Values estimated by a neural network for possibly hypothetical materials (not simulated directly)

[ML-r²SCAN] MnIr6Si (space group R-3, #148): bulk modulus K = 303 GPa
[ML-r2SCAN+rVV10] film of Ni(001) on WB(110) (α-MoB structure) (remark: this method failed a lab check): reversible work per unit area to separate the interface into two free surfaces = 4.48 J/m^2
[ML-r2SCAN+rVV10] film of Ru(0001) on HfN(110) (rock salt structure) (remark: this method failed a lab check): reversible work per unit area to separate the interface into two free surfaces = 4.23 J/m^2
[ML-HSE] Ba9Lu2O12 (space group C2/m, #12): E_form = -2.77 eV per atom
[ML-r²SCAN] 53.1TeO2·13Ga2O3·23.7ZnO·10.2SnO2 glass (remark: a learned potential made the glass): zero-frequency dielectric constant = 15.1
[ML-r²SCAN] ZrSb9In2 (space group P4/mmm, #123): shear modulus = 20.2 GPa
[ML-HSE] TaRuAs (space group F-43m, #216), molybdenum on the arsenic site (remark: further charges may be stable): (0/+) defect level above the top of the valence band = 0.51 eV
[ML-r²SCAN] Ag2WO2F4 (space group Pbcn, #60): hole effective mass = 4.9 m0
[ML-DD-RSH-CAM] thoreaulite (SnTa2O6), oxygen vacancy (remark: further charges may be stable): (0/+) defect level above the top of the valence band = 2.18 eV
[ML-r2SCAN+rVV10 with HSE06 band edges] GeSe2 (space group P21/c, #14), germanium antisite on the selenium site (remark: further charges may be stable): (0/+) defect level above the top of the valence band = 0.72 eV
[ML-r²SCAN] Mn6Tl3GaPd15Ru5 (space group Immm): E_form = -0.23 eV per atom
[ML-r2SCAN+rVV10] (La2O3)0.48(Sc2O3)0.38(Al2O3)0.14 glass (remark: a learned potential made the glass): energy of formation from the elements = -3.69 eV per atom